Formula & Space group & Functional & CB1–CB2 separation within the CBM spin channel [eV] \\
\hline
monoclinic VU2Rb2Te6 & C2/m, No. 12 & ML-r2SCAN+rVV10 & 0.1 \\
orthorhombic In2Cr3O7 & Cmc21, No. 36 & ML-r2SCAN+U & 0.2 \\
monoclinic Cr4AlMnK3O11 & Cm, No. 8 & ML-r2SCAN+U & 0.1 \\
monoclinic CrRa2LiBr8 & P2/m, No. 10 & ML-r2SCAN+U+rVV10 & 0.1 \\
triclinic V2HgAg2BaO8 & P-1, No. 2 & ML-r2SCAN meta-GGA & 0.1 \\
MnH10P4O16 & P-1 & ML-r2SCAN+U+rVV10 & 0.9 \\
trigonal Ir2MnSe3S & P3m1, No. 156 & ML-r2SCAN meta-GGA & 0.2 \\
tetragonal NpCdAg2F8 & I-4, No. 82 & ML-r2SCAN meta-GGA & 0.1 \\
monoclinic OsBa3O6 & P21/c, No. 14 & ML-r2SCAN meta-GGA & 0.0 \\
cubic Mn2Ga2O7 & Fd-3m, No. 227 & ML-r2SCAN+U & 0.1 \\
orthorhombic BiCoSc2O8 & Cmmm, No. 65 & ML-r2SCAN+U & 0.2 \\
FeI2Cl & Imm2 & ML-r2SCAN+U+rVV10 & 0.0 \\